film of Sc2Sb on InAs (001) by ML-r2SCAN -> interface energy -0.81 J/m²
film of Mo3Ir on 3C-SiC (110) by ML-r2SCAN -> interface energy 2.30 J/m²
TiRu on InP(110) by ML-r2SCAN -> interface energy 0.76 J/m²
Ni2Ga3 on 4H-SiC(0001) by ML-r2SCAN -> interface energy 1.89 J/m²